Machine-learned estimates follow: all values approximate what the named method would give, and none is a calculation or measurement. Some random noise has been added.

In ML-r2SCAN, the minimum segregation energy (interface minus semiconductor interior, at the most favourable site) associated with an interstitial Zr atom located at the Si(001)/PtSn2 boundary (remark: an idealized interface) is about -2.5 eV.
Density functional theory with ML-r2SCAN puts the interface segregation energy (referenced to the dopant inside the semiconductor, negative if the best interface site attracts it) for the TiCu2Al/Si(111) heterointerface hosting interstitial Ag (remark: an idealized interface) at about -2.1 eV.
Result for the Co_i defect at the boundary between Si(001) and a film of ScNi2Ga (remark: an idealized interface), ML-r2SCAN level, segregation energy per atom (most stable interface position minus a position inside the semiconductor): -2.14 eV.
ML-r2SCAN predicts the dopant segregation energy (best interface site relative to the semiconductor interior, negative if the interface is preferred) for the Pt interstitial at the Si3Ge(001) face beneath a layer of amorphous Ga2O3 (remark: an idealized interface; a learned potential made the glass) to be about -0.6 eV.
In the ML-r2SCAN description of the B_i defect at the Yb/Si(110) interface (remark: an idealized interface), the bulk-to-interface transfer energy (dopant energy at the best interface site minus that in the semiconductor) is about -3.7 eV.
ML-r2SCAN segregation energy (dopant energy at the best interface site minus that inside the semiconductor) for the H interstitial at the plane of contact between Zr5Ge3 and Si(110) (remark: an idealized interface): -1.56 eV.
For the segregation energy per dopant atom for interstitial B at the interface that Ge(001) forms with Zr2Ag (remark: an idealized interface), the ML-r2SCAN value is about -3.7 eV.
Based on ML-r2SCAN, the interface segregation energy (lowest-energy interface site minus semiconductor bulk site) for Fe at an interstitial site in the interfacial region of Nb3Au2/SiGe(110) (remark: an idealized interface) is estimated at -2.7 eV.
Within ML-r2SCAN, the interface segregation energy for a single Ta interstitial at the interface of amorphous HfO1.22N0.52 on SiGe(001) (remark: an idealized interface; a learned potential made the glass) comes to about -2.7 eV.
Using ML-r2SCAN, we find that the energy of segregation (dopant at the optimal interface site minus dopant in the semiconductor) for the vanadium interstitial at the interface of SiGe(001) with an overlayer of RhSi (remark: an idealized interface) is about -1.9 eV.
For a system consisting of substitutional In on the Si site at the interface that SiGe(110) forms with ErSb (remark: an idealized interface), the ML-r2SCAN segregation energy (final minus initial energy as the dopant leaves the semiconductor interior for the best interface site) is -1.4 eV.
Property: interface segregation energy (lowest-energy interface site minus semiconductor bulk site); system: an interface between Er and Si(110) containing an extra Sc atom between lattice sites (remark: an idealized interface); ML-r2SCAN value: -3.1 eV.
ML-r2SCAN predicts the segregation energy (final minus initial energy as the dopant leaves the semiconductor interior for the best interface site) for the Mg/Si(110) heterointerface hosting Mo at an interstitial site (remark: an idealized interface) to be -1.6 eV.
Density functional theory with ML-r2SCAN puts the minimum segregation energy (interface minus semiconductor interior, at the most favourable site) for the N interstitial at an interface site in the TaGe2/Si(001) stack (remark: an idealized interface) at -1.9 eV.
ML-r2SCAN predicts the best-site segregation energy (interface minus semiconductor interior) for one Ta atom in an interstitial position in the interfacial region of Ca/Si(111) (remark: an idealized interface) to be -1.4 eV.
